SbAsO₄ (2L) by ML-r2SCAN+rVV10 (remark: this method failed a lab check) -> interfacial work of separation 0.436 J/m2
bilayer CaMgP2Se6 by ML-r2SCAN+rVV10 (remark: this method failed a lab check) -> interfacial work of separation 0.222 J/m2
bilayer PdSbS by ML-r2SCAN+rVV10 (remark: this method failed a lab check) -> interfacial work of separation 0.504 J/m2
V₂NiSe₄ (2L) by ML-r2SCAN+rVV10 (remark: this method failed a lab check) -> interfacial work of separation 0.375 J/m2
NiMgP₂Se₆ (2L) by ML-r2SCAN+rVV10 (remark: this method failed a lab check) -> interfacial work of separation 0.256 J/m2
Hf₂NiTe₆ (2L) by ML-r2SCAN+rVV10 (remark: this method failed a lab check) -> interfacial work of separation 0.353 J/m2
MoZnTeO₆ (2L) by ML-r2SCAN+rVV10 (remark: this method failed a lab check) -> interfacial work of separation 0.539 J/m2
MoFe₂Te₃ (2L) by ML-r2SCAN+rVV10 (remark: this method failed a lab check) -> interfacial work of separation 0.335 J/m2